Surrogate-model predictions

Q: What does estimated r2SCAN+rVV10 give for a WC(11$\bar{2}$0) (P$\bar{6}$m2)/Th$_{3}$N$_{4}$(0001) (R$\bar{3}$m) junction (remark: this method failed a lab check: work of separation)?
A: The work of separation is 2.62 J/m².